Estimates for ideal, clean interfaces

P4/mmm CuAu(101) on P6/mmm YSi2(10-11); surrogate r²SCAN+rVV10; work of separation: 2.1 J/m²
AlN(101̄0) (P6₃mc) on top of Sr₂Si(100) (Pnma); surrogate r²SCAN+rVV10; work of separation: 1.4 J/m²
Ni₂Ge(100) (Pnma) on top of BaNiF₆(101̄0) (R3̄m); surrogate r²SCAN+rVV10 (remark: this method failed a lab check: work of separation); work of separation: 1.3 J/m²
Ir(001)/MoN-ended δ-MoN-structured MoN(112̄0); surrogate r²SCAN+rVV10 (remark: this method has passed no lab check, and failed one on pairs that react); work of separation: 4.4 J/m²
SrTl(100) (Pm3̄m) on top of ScAl₃(100) (Pm3̄m); surrogate r²SCAN+rVV10; work of separation: 2 J/m²
DyH₂(111) (Fm3̄m) on top of Ca₄As₂O(001) (I4/mmm); surrogate r²SCAN+rVV10 (remark: this method failed a lab check: work of separation); work of separation: 0.8 J/m²
Ac(111) (Fm3̄m) on top of TaS₂(0001) (P6₃/mmc); surrogate r²SCAN+rVV10; work of separation: 2.5 J/m²
Fm-3m La(111) on I-42d AgGaTe2(103); surrogate r²SCAN+rVV10 (remark: this method failed a lab check: work of separation); work of separation: 2.2 J/m²
CrB(021) (Cmcm) on top of Ba₂NF(101̄4) (R3̄m); surrogate r²SCAN+rVV10 (remark: this method failed a lab check: work of separation); work of separation: 2.1 J/m²
PtSe₂(0001) (P3̄m1) on top of Ag₂SiS₃(101̄) (P2₁/c); surrogate r²SCAN+rVV10 (remark: this method failed a lab check: work of separation); work of separation: 0.3 J/m²
VB₂(101̄1) (P6/mmm) on top of InGaO₃(0001) (P6₃/mmc); surrogate r²SCAN+rVV10 (remark: this method failed a lab check: work of separation); work of separation: 1.5 J/m²
TaN(100) (Fm3̄m) on top of Li₂Se(110) (Fm3̄m); surrogate r²SCAN+rVV10 (remark: this method failed a lab check: work of separation); work of separation: 0.9 J/m²